compound & symmetry & theory & predicted E$_{g}$ [eV] \\
\hline
monoclinic Sr$_{4}$Bi$_{2}$O & P2$_{1}$/m, No. 11 & ML-HSE06 & 0.69 \\